amorphous Co32B16W27Ni25 by ML-r2SCAN (remark: a learned potential made the glass) => density 12.55 g/cm³
Al<sub>45</sub>As<sub>36</sub>Te<sub>19</sub> glass by ML-r2SCAN+rVV10 (remark: a learned potential made the glass) => density 4.41 g/cm³
Ge<sub>22</sub>P<sub>8</sub>Te<sub>67</sub>S<sub>3</sub> glass by ML-r2SCAN+rVV10 (remark: a learned potential made the glass) => density 5.20 g/cm³
Si<sub>19</sub>Te<sub>45</sub>Se<sub>36</sub> glass by ML-r2SCAN+rVV10 (remark: a learned potential made the glass) => density 4.45 g/cm³
46.3TiO<sub>2</sub>-40.7GeO<sub>2</sub>-7.3La<sub>2</sub>O<sub>3</sub>-5.6Ta<sub>2</sub>O<sub>5</sub> glass (mol%) by ML-r2SCAN+rVV10 (remark: a learned potential made the glass) => density 4.84 g/cm³
amorphous Sn32W29Zr26In13 oxide by ML-r2SCAN+rVV10 (remark: a learned potential made the glass) => density 6.23 g/cm³
amorphous Co76Nb24 oxide by ML-r2SCAN+rVV10 (remark: a learned potential made the glass) => density 5.25 g/cm³
Mg<sub>31</sub>Si<sub>69</sub> glass by ML-r2SCAN (remark: a learned potential made the glass) => density 2.75 g/cm³
amorphous Ge47Te31Se13S9 by ML-r2SCAN+rVV10 (remark: a learned potential made the glass) => density 5.05 g/cm³
In<sub>3</sub>Si<sub>19</sub>Se<sub>76</sub>S<sub>2</sub> glass by ML-r2SCAN+rVV10 (remark: a learned potential made the glass) => density 3.77 g/cm³
amorphous In48Zn39S13 oxide by ML-r2SCAN+rVV10 (remark: a learned potential made the glass) => density 5.90 g/cm³
85.1HfO<sub>2</sub>-8.6Y<sub>2</sub>O<sub>3</sub>-6.3Bi<sub>2</sub>O<sub>3</sub> glass (mol%) by ML-r2SCAN+rVV10 (remark: a learned potential made the glass) => density 8.84 g/cm³
amorphous Hf81Si11Ba8 oxide by ML-r2SCAN+rVV10 (remark: a learned potential made the glass) => density 8.25 g/cm³
amorphous Zn62Sn33Al5 oxide by ML-r2SCAN+rVV10 (remark: a learned potential made the glass) => density 5.96 g/cm³
Si<sub>0.67</sub>Ta<sub>0.23</sub>Ca<sub>0.1</sub>O<sub>0.806</sub>N<sub>0.806</sub> glass by ML-r2SCAN+rVV10 (remark: a learned potential made the glass) => density 4.48 g/cm³
70.9HfO<sub>2</sub>-14.3B<sub>2</sub>O<sub>3</sub>-14.9TiO<sub>2</sub> glass (mol%) by ML-r2SCAN+rVV10 (remark: a learned potential made the glass) => density 7.26 g/cm³